Properties predicted by machine learning for real and hypothetical materials.

Compound; Space group; System; Theory; Remark; Result
Si0.55Lu0.24Sr0.21O1.67 glass; -; -; ML-r2SCAN+rVV10; a learned potential made the glass; formation energy per atom -3.3 eV atom⁻¹
K3AuGe4; Pmmn; -; ML-hybrid DFT (HSE06); -; predicted VBM–CBM gap 1.2 eV
interface of In0.5625Al0.4375As with In0.5Al0.5As0.375P0.625 grown on InP(001); -; -; ML-HSE06 with spin–orbit coupling; this method failed a lab check; valence-band offset (In0.5625Al0.4375As minus In0.5Al0.5As0.375P0.625) 0.2 eV
Sr (111)/TiAl-ended Ti3AlC (001) (antiperovskite structure); -; -; ML-r2SCAN+rVV10; this method failed a lab check; W_sep 1.4 J/m^2
interface of InAs with Cd0.0625Mg0.9375S0.9375Te0.0625 grown on Al0.875Ga0.125As0.4375Sb0.5625(001); -; -; ML-HSE06 with spin–orbit coupling; this method failed a lab check; conduction-band offset (Cd0.0625Mg0.9375S0.9375Te0.0625 minus InAs) 1.3 eV
Na0.4Sb0.27Se0.26Si0.07 glass; -; -; ML-r2SCAN+rVV10; a learned potential made the glass; mass density (ρ) 4.3 g/cc
tetragonal RbH2PO4; -; -; ML-r2SCAN0; -; electronic part of the relative permittivity (εel) 2.1
tetragonal CrO2; P42/mnm, no. 136; neutral vacancy on the O sublattice (VO), O-rich; ML-DFT (r2SCAN); -; E_form 2.5 eV
monoclinic NiLuF5; C2/c, no. 15; (100) face; ML-r2SCAN+U; -; surface energy σ 0.6 J/m^2
hexagonal AlNiGd3S7; P63, no. 173; at 300 K; ML-DFT (r2SCAN); -; isotopically pure lattice thermal conductivity 1.8 W/m·K
2L-Sb2AgS4; -; -; ML-r2SCAN+rVV10; this method failed a lab check; work of separation W_sep 0.39 J/m^2
orthorhombic Y5B2; Cmmm, no. 65; neutral vacancy on the B sublattice (VB), B-rich; ML-DFT (r2SCAN); -; E_form 1.6 eV
cubic AlRhZrMg; F-43m, no. 216; -; ML-DFT (r2SCAN); -; predicted VBM–CBM gap 0.9 eV
rhombohedral CeFrSe2; R-3m, no. 166; -; ML-r2SCAN+rVV10; -; predicted VBM–CBM gap 0.9 eV
ZnVF5; C2/c; -; ML-r2SCAN+U; -; hole eff. mass 17 m0
Al with Y in solid solution (550 K); -; -; ML-DFT (r2SCAN); -; Gibbs free energy of grain boundary segregation -0.9 eV
Ag3Ga2Sn; Cmcm; -; ML-DFT (r2SCAN); -; compression modulus 75 GPa
amorphous Sb19Te81; -; -; ML-hybrid DFT (HSE06); a learned potential made the glass; predicted band gap Eg excluding band-tail states 1.1 eV
orthorhombic AlLiNa2Sb2; Ibam, no. 72; -; ML-DFT (r2SCAN); -; mean linear CTE at room temperature 24 ppm/K
monoclinic ZrBi2CaS6; C2, no. 5; (100) face, from the bulk band edges; ML-r2SCAN+rVV10; -; ionization potential (IP) 6.0 eV
hexagonal GdHICl; P63mc, no. 186; -; ML-r2SCAN+rVV10; -; isotopically pure average lattice thermal conductivity at room temperature (r2SCAN, BTE) 6 W/m·K
hafnium-hydrogen glass (80 at.% Hf and 20 at.% H, mass density 2.041 g cm⁻³); -; -; ML-DFT (r2SCAN); a learned potential made the glass; dielectric constant κ (static) 16
orthorhombic GaHfMg2; Cmcm, no. 63; -; ML-DFT (r2SCAN); -; room-temperature resistivity 34 μΩ·cm
interface of In0.25Al0.5Ga0.25N with AlN grown on In0.125Al0.875N(10−10); -; -; ML-HSE06 with spin–orbit coupling; this method failed a lab check; conduction-band offset (AlN minus In0.25Al0.5Ga0.25N) 1.4 eV